{"formula": "orthorhombic W₂C(010)/trigonal Si₃N₄(101̄0) Schottky contact", "xc": "ML-r²SCAN+rVV10 with HSE06 band edges", "remark": "this method failed a lab check", "electron barrier [eV]": 3.81}
{"formula": "tetragonal Nb₃Si₂(100)/orthorhombic Ag₂SiO₃(010) Schottky contact", "xc": "ML-r²SCAN+rVV10 with HSE06 band edges", "remark": "this method failed a lab check", "electron barrier [eV]": 0.35}
{"formula": "Pm-3m TbMg(110) on P4mm PbTiO3(100)", "xc": "ML-r²SCAN+rVV10 with HSE06 band edges", "remark": "this method failed a lab check; 4f levels left out", "electron barrier [eV]": 0.15}
{"formula": "monoclinic TaSb₂(101̄)/hexagonal CaAgP(101̄0) Schottky contact", "xc": "ML-r²SCAN+rVV10 with HSE06 band edges", "remark": "this method failed a lab check", "electron barrier [eV]": 0.16}
{"formula": "cubic NbN(100)/tetragonal NiSi₃P₄(102) Schottky contact", "xc": "ML-r²SCAN+rVV10 with HSE06 band edges", "remark": "this method failed a lab check", "electron barrier [eV]": 0.74}
{"formula": "tetragonal FePt(001)/monoclinic ZnWO₄(010) Schottky contact", "xc": "ML-r²SCAN+rVV10 with HSE06 band edges", "remark": "this method failed a lab check", "electron barrier [eV]": 0.32}
{"formula": "orthorhombic Pd₃S(110)/orthorhombic Na₂S₅(110) Schottky contact", "xc": "ML-r²SCAN+rVV10 with HSE06 band edges", "remark": "this method failed a lab check", "electron barrier [eV]": 1.56}
{"formula": "cubic ScAl₃(110)/cubic GaP(110) Schottky contact", "xc": "ML-r²SCAN+rVV10 with HSE06 band edges", "remark": "this method failed a lab check", "electron barrier [eV]": 1.32}
{"formula": "cubic NbRh₃(100)/rhombohedral LaAlO₃(101̄4) Schottky contact", "xc": "ML-r²SCAN+rVV10 with HSE06 band edges", "remark": "this method failed a lab check", "electron barrier [eV]": 1.35}
{"formula": "Fm-3m LaBi(100) on F-43m GaN(110)", "xc": "ML-r²SCAN+rVV10 with HSE06 band edges", "remark": "this method failed a lab check", "electron barrier [eV]": 0.78}
{"formula": "cubic YZn(100)/orthorhombic Ta₃N₅(110) Schottky contact", "xc": "ML-r²SCAN+rVV10 with HSE06 band edges", "remark": "this method failed a lab check", "electron barrier [eV]": 0.12}
{"formula": "rhombohedral PtCoO₂(0001)/tetragonal CdSnP₂(110) Schottky contact", "xc": "ML-r²SCAN+rVV10 with HSE06 band edges", "remark": "this method failed a lab check", "electron barrier [eV]": 0.33}
{"formula": "hexagonal NbN(101̄1)/YSeF(0001) (P6₃/mmc) Schottky contact", "xc": "ML-r²SCAN+rVV10 with HSE06 band edges", "remark": "this method failed a lab check", "electron barrier [eV]": 0.30}
{"formula": "hexagonal Zr₃Al₃C₅(0001)/orthorhombic Cd₂GeAs₄(100) Schottky contact", "xc": "ML-r²SCAN+rVV10 with HSE06 band edges", "remark": "this method failed a lab check", "electron barrier [eV]": 0.57}
{"formula": "hexagonal Sr(0001)/cubic InAs(100) Schottky contact", "xc": "ML-r²SCAN+rVV10 with HSE06 band edges", "remark": "this method failed a lab check", "electron barrier [eV]": -0.47}
{"formula": "Cmcm NiB(010) on Pnma GdScO3(100)", "xc": "ML-r²SCAN+rVV10 with HSE06 band edges", "remark": "this method failed a lab check; 4f levels left out", "electron barrier [eV]": 3.08}
{"formula": "hexagonal WC(101̄0)/rhombohedral RbDyO₂(0001) Schottky contact", "xc": "ML-r²SCAN+rVV10 with HSE06 band edges", "remark": "this method failed a lab check; 4f levels left out", "electron barrier [eV]": 4.24}
{"formula": "orthorhombic YGe₃(001)/tetragonal MgF₂(100) Schottky contact", "xc": "ML-r²SCAN+rVV10 with HSE06 band edges", "remark": "this method failed a lab check", "electron barrier [eV]": 2.18}
{"formula": "hexagonal ZrNi₃(0001)/orthorhombic LaRhO₃(100) Schottky contact", "xc": "ML-r²SCAN+rVV10 with HSE06 band edges", "remark": "this method failed a lab check", "electron barrier [eV]": 0.75}
{"formula": "P63/mmc NiAs(10-11) on P63/mmc WS2(0001)", "xc": "ML-r²SCAN+rVV10 with HSE06 band edges", "remark": "this method failed a lab check", "electron barrier [eV]": 0.63}
{"formula": "tetragonal Ni₃P(110)/rhombohedral ZrCl₂(0001) Schottky contact", "xc": "ML-r²SCAN+rVV10 with HSE06 band edges", "remark": "this method failed a lab check", "electron barrier [eV]": 1.02}
{"formula": "Fm-3m TiC(100) on I-4 ZnGa2Se4(001)", "xc": "ML-r²SCAN+rVV10 with HSE06 band edges", "remark": "this method failed a lab check", "electron barrier [eV]": 1.56}
{"formula": "orthorhombic CaAg(111)/cubic Y₃Al₅O₁₂(100) Schottky contact", "xc": "ML-r²SCAN+rVV10 with HSE06 band edges", "remark": "this method failed a lab check", "electron barrier [eV]": 1.20}
{"formula": "Fm-3m CoSi2(111) on I-42d ZnGeP2(100)", "xc": "ML-r²SCAN+rVV10 with HSE06 band edges", "remark": "this method failed a lab check", "electron barrier [eV]": 1.21}
{"formula": "cubic MgPd(110)/trigonal CaMg₂Sb₂(0001) Schottky contact", "xc": "ML-r²SCAN+rVV10 with HSE06 band edges", "remark": "this method failed a lab check", "electron barrier [eV]": 0.64}
{"formula": "cubic Ag(110)/tetragonal SnF₄(001) Schottky contact", "xc": "ML-r²SCAN+rVV10 with HSE06 band edges", "remark": "this method failed a lab check", "electron barrier [eV]": 0.05}
{"formula": "tetragonal NbAs(001)/cubic Li₂Te(110) Schottky contact", "xc": "ML-r²SCAN+rVV10 with HSE06 band edges", "remark": "this method failed a lab check", "electron barrier [eV]": 0.89}
{"formula": "Pm-3m MgPd(110) on R-3m NaLuS2(0001)", "xc": "ML-r²SCAN+rVV10 with HSE06 band edges", "remark": "this method failed a lab check", "electron barrier [eV]": 2.21}
{"formula": "hexagonal HfB₂(112̄0)/hexagonal BaAl₂O₄(0001) Schottky contact", "xc": "ML-r²SCAN+rVV10 with HSE06 band edges", "remark": "this method failed a lab check", "electron barrier [eV]": 1.43}
{"formula": "P-6m2 WC(10-10) on Pnma MoO3(100)", "xc": "ML-r²SCAN+rVV10 with HSE06 band edges", "remark": "this method failed a lab check", "electron barrier [eV]": 0.34}
{"formula": "Fm-3m Au(111) on Pnma LaLuO3(100)", "xc": "ML-r²SCAN+rVV10 with HSE06 band edges", "remark": "this method failed a lab check", "electron barrier [eV]": 3.98}
{"formula": "Pm-3m Fe4N(100) on I-42m Ag2BaGeS4(100)", "xc": "ML-r²SCAN+rVV10 with HSE06 band edges", "remark": "this method failed a lab check", "electron barrier [eV]": 1.07}